Output of a DFT surrogate for possibly hypothetical materials (not calculations).

When monolayer ZrS3 contacted by Pb (100) is calculated with ML-r2SCAN+rVV10 with HSE06 band edges (remark: this method failed a lab check), the electron injection barrier is 0.08 eV. We ran ML-r2SCAN+rVV10 with HSE06 band edges on monolayer MoSSe (Se side down) contacted by Ir (111) (remark: this method failed a lab check) and found that its electron injection barrier is 1.02 eV.